Surrogate-model predictions

formula; theory; remark; work of separation [J/m²]
Au(111) on LiGaO2(010) (β-NaFeO2 structure); surrogate r2SCAN+rVV10; this method failed a lab check: a work of adhesion's change between two substrates; 0.85
Pm-3m AuZn(100) on C2/m In2Ge2O7(110); surrogate r2SCAN+rVV10; this method failed a lab check: work of separation; 1.8
orthorhombic NdGaO3(001) with an orthorhombic SrSnO3(001) overlayer; surrogate r2SCAN+rVV10; -; 3.09
orthorhombic AlInN2(110) [wurtzite (10-10)] with a tetragonal CsN3(101) overlayer; surrogate r2SCAN+rVV10; -; 0.82
rhombohedral LiPb(11-20) with a hexagonal VB2(10-12) overlayer; surrogate r2SCAN+rVV10; -; 2.33
Ag(111) on VN(110) (rock salt structure); surrogate r2SCAN+rVV10; this method has passed no lab check, and failed one on pairs that react; 1.95
P63/mcm Y5Ge3(0001) on I4/mmm In(101); surrogate r2SCAN+rVV10; -; 2.1
rhombohedral MgAl2Se4(0001) with a monoclinic PrNbO4(22-1) overlayer; surrogate r2SCAN+rVV10; -; 0.42
Be(0001) coating on Sr-terminated SrVO3(001); surrogate r2SCAN+rVV10; this method has passed no lab check, and failed one on pairs that react; 1.09
cubic BaS(100) with a tetragonal Sr2Nb5O9(001) overlayer; surrogate r2SCAN+rVV10; this method failed a lab check: work of separation; 0.65
Cmcm NbB(001) on C2/m SrBi2O4(100); surrogate r2SCAN+rVV10; this method failed a lab check: work of separation; 1.03
Im-3m Nb(110) on C2/m Pt3Si(110); surrogate r2SCAN+rVV10; -; 4.83
cubic CdF2(110) with a cubic LaCd(100) overlayer; surrogate r2SCAN+rVV10; this method failed a lab check: work of separation; 2.93
hexagonal Ho(10-11) with a cubic LaZn(110) overlayer; surrogate r2SCAN+rVV10; -; 2.07
cubic RbCaF3(100) with a tetragonal HgCdTe2(001) [zincblende (100)] overlayer; surrogate r2SCAN+rVV10; -; 0.37
monoclinic Ba2Bi2O5(10-1) with an orthorhombic SrSn(010) overlayer; surrogate r2SCAN+rVV10; this method failed a lab check: work of separation; 0.83
monoclinic NdSe2(100) with a cubic ZnGa2O4(100) overlayer; surrogate r2SCAN+rVV10; -; 1.57
Im-3m W(100) on I4/m Ti5Se4(100); surrogate r2SCAN+rVV10; -; 2.81
cubic HfN(100) with a cubic MgAu(111) overlayer; surrogate r2SCAN+rVV10; -; 1.72
Fm-3m ThGe(100) on F-43m InP(110); surrogate r2SCAN+rVV10; this method failed a lab check: work of separation; 1.15
orthorhombic IrGe(011) with a tetragonal Nb5Si3(101) overlayer; surrogate r2SCAN+rVV10; -; 3.81
cubic Ca3SnO(100) with a cubic Pb(100) overlayer; surrogate r2SCAN+rVV10; this method failed a lab check: work of separation; 0.8
cubic SrTiO3(110) with a cubic PtAl(110) overlayer; surrogate r2SCAN+rVV10; this method failed a lab check: work of separation; 1.52
Ru(0001) coating on NbSi2(11−21); surrogate r2SCAN+rVV10; this method has passed no lab check, and failed one on pairs that react; 5.11
hexagonal YInO3(10-10) with a cubic NaI(100) overlayer; surrogate r2SCAN+rVV10; -; 0.88
cubic PrHg(111) with a monoclinic Pt3Si(110) overlayer; surrogate r2SCAN+rVV10; -; 3.72
orthorhombic Pt2Ge3(100) with a tetragonal Mo5Si3(101) overlayer; surrogate r2SCAN+rVV10; -; 3.48
hexagonal Lu(10-10) with a hexagonal TiB2(10-12) overlayer; surrogate r2SCAN+rVV10; -; 4.38
R3m MoS2(0001) on Cmc21 Ge2ON2(110); surrogate r2SCAN+rVV10; -; 0.37
cubic TmTl(111) with a cubic Ir2P(111) overlayer; surrogate r2SCAN+rVV10; -; 3.29
cubic PrN(100) with a rhombohedral Ba2NF(10-14) overlayer; surrogate r2SCAN+rVV10; -; 0.85
orthorhombic Ba2ZnSb2(011) with an orthorhombic Ru2Si(010) overlayer; surrogate r2SCAN+rVV10; this method failed a lab check: work of separation; 1.9